Machine-learning estimates, not calculations

ML-estimated r2SCAN+rVV10 gives Zr(0001) (P6$_3$/mmc)/LaGa$_2$(10$\bar{1}$2) (P6/mmm) an interface separation energy of 2.6 J/m^2.
ML-estimated r2SCAN+rVV10 gives V(110) (Im$\bar{3}$m)/WS$_2$(0001) (P6$_3$/mmc) (remark: this method failed a lab check: work of separation) an interface separation energy of 1.7 J/m^2.
ML-estimated r2SCAN+rVV10 gives Ta(110) on YAlO3(001) (orthorhombic perovskite structure) (remark: this method failed a lab check: a work of adhesion's change between two substrates) a work of interfacial separation per unit area of 2.1 J/m^2.
ML-estimated r2SCAN+rVV10 gives Ag(111) on ZrSi(210) (FeB structure) (remark: this method has passed no lab check, and failed one on pairs that react) a work of interfacial separation per unit area of 2.1 J/m^2.
ML-estimated r2SCAN+rVV10 predicts that R-3m Ti5Al2C3(0001) on P6/mmm LaZn5(10-10) has an interface separation energy of 3.3 J/m^2.
ML-estimated r2SCAN+rVV10 predicts that VN(100) (Fm$\bar{3}$m)/LaOS(110) (Cmce) (remark: this method failed a lab check: work of separation) has an interface separation energy of 0.8 J/m^2.
ML-estimated r2SCAN+rVV10 gives LaZn(110) (Pm$\bar{3}$m)/Cu$_2$SiS$_3$(010) (Cc) (remark: this method failed a lab check: work of separation) an interface separation energy of 2 J/m^2.
ML-estimated r2SCAN+rVV10 predicts that W$_2$C(101) (Pbcn)/CoSn$_2$(100) (I4/mcm) has an interface separation energy of 2.9 J/m^2.
ML-estimated r2SCAN+rVV10 predicts that TaB$_2$(0001) (P6/mmm)/Li$_3$Sb(111) (Fm$\bar{3}$m) (remark: this method failed a lab check: work of separation) has an interface separation energy of 1.6 J/m^2.
ML-estimated r2SCAN+rVV10 predicts that C2 Ni5Ge3(100) on R-3m Al4C3(0001) (remark: this method failed a lab check: work of separation) has an interface separation energy of 2 J/m^2.
ML-estimated r2SCAN+rVV10 predicts that Y$_4$C$_5$(010) (Pbam)/W(100) (Im$\bar{3}$m) has an interface separation energy of 4.3 J/m^2.
ML-estimated r2SCAN+rVV10 predicts that Ag$_2$ZnSiS$_4$(010) (Pc)/CuInS$_2$(101) (I$\bar{4}$2d) has an interface separation energy of 0.6 J/m^2.
ML-estimated r2SCAN+rVV10 predicts that PbI$_2$(0001) (P6$_3$mc) [4H polytype]/RbLuSe$_2$(10$\bar{1}$4) (R$\bar{3}$m) has an interface separation energy of 0.2 J/m^2.
ML-estimated r2SCAN+rVV10 predicts that TaB(111) (Cmcm)/SrH$_2$(100) (Pnma) (remark: this method failed a lab check: work of separation) has an interface separation energy of 1.9 J/m^2.
ML-estimated r2SCAN+rVV10 gives Fm-3m HfN(100) on Cmcm Hf3AlN(001) an interface separation energy of 2.7 J/m^2.
ML-estimated r2SCAN+rVV10 gives I4/mmm In(101) on R-3c Zr3O(0001) an interface separation energy of 2.9 J/m^2.
ML-estimated r2SCAN+rVV10 gives R-3m RbDyO2(0001) on P42/mnm TiO2(100) an interface separation energy of 0.4 J/m^2.
ML-estimated r2SCAN+rVV10 predicts that I41/amd Mo2N(100) on P63/mcm Zr5Si3(10-10) has an interface separation energy of 3.7 J/m^2.
ML-estimated r2SCAN+rVV10 predicts that P63/mcm Zr5Ge3(0001) on P6422 TaSi2(0001) has an interface separation energy of 3.6 J/m^2.
ML-estimated r2SCAN+rVV10 gives P63/mmc LaSeF(10-12) on R-3m KSmS2(0001) an interface separation energy of 0.4 J/m^2.
ML-estimated r2SCAN+rVV10 gives NbIr$_3$(110) (Pm$\bar{3}$m)/Rh(110) (Fm$\bar{3}$m) an interface separation energy of 6.8 J/m^2.
ML-estimated r2SCAN+rVV10 gives La$_2$O$_2$S(01$\bar{1}$1) (P$\bar{3}$m1)/NdS$_2$(100) (P2$_1$/c) an interface separation energy of 1.1 J/m^2.
ML-estimated r2SCAN+rVV10 predicts that Be(0001) (P6$_3$/mmc)/AgGaSe$_2$(110) (I$\bar{4}$2d) (remark: this method failed a lab check: work of separation) has an interface separation energy of 0.9 J/m^2.
ML-estimated r2SCAN+rVV10 gives I-42d CuPN2(101) on F-43m AlSb(100) an interface separation energy of 2.3 J/m^2.
ML-estimated r2SCAN+rVV10 predicts that P42/n Ag4SiO4(111) on Fm-3m HfO2(110) has an interface separation energy of 1.5 J/m^2.
ML-estimated r2SCAN+rVV10 predicts that Pm-3m PrB6(111) on P-3m1 SnS2(0001) (remark: this method failed a lab check: work of separation) has an interface separation energy of 0.5 J/m^2.
ML-estimated r2SCAN+rVV10 gives YPt$_3$(100) (Pm$\bar{3}$m)/PtSn$_2$(111) (Fm$\bar{3}$m) an interface separation energy of 2.7 J/m^2.
ML-estimated r2SCAN+rVV10 predicts that ZnTiO$_3$(10$\bar{1}$4) (ilmenite structure) covered by Zn(0001) (remark: this method failed a lab check: a work of adhesion's change between two substrates) has a work of interfacial separation per unit area of 0.6 J/m^2.
ML-estimated r2SCAN+rVV10 predicts that W(110) (Im$\bar{3}$m)/GdTaO$_4$(001) (P2/c) (remark: this method failed a lab check: work of separation) has an interface separation energy of 1.9 J/m^2.
ML-estimated r2SCAN+rVV10 gives Si(111) (Fd$\bar{3}$m)/CsN$_3$(100) (I4/mcm) an interface separation energy of 0.7 J/m^2.
ML-estimated r2SCAN+rVV10 gives Mo(110) (Im$\bar{3}$m)/MgNb$_2$O$_6$(100) (Pbcn) (remark: this method failed a lab check: work of separation) an interface separation energy of 1.1 J/m^2.
ML-estimated r2SCAN+rVV10 predicts that Immm Ti3B4(001) on P63/mmc AlTi4N3(0001) has an interface separation energy of 3.5 J/m^2.